# Approximate values from a learned model (not calculations)

Sr3Al2SnH4S9 (Fddd, orthorhombic); ML-r2SCAN+rVV10 shifted to the HSE06 gap; refractive index at 589 nm (along c): 2.2
V2CrPb3Se9F3 (Pnma, orthorhombic); ML-r2SCAN+rVV10; distance to the next valence band: 0.01 eV
Rb2Gd4Cu4S9 (C2/m); ML-r2SCAN+rVV10 and r2SCAN; elastic constant (C33): 104 GPa
Ba3As4 (Immm, orthorhombic); ML-r²SCAN; resistivity times mean free path: 57 ×10⁻¹⁶ Ω m²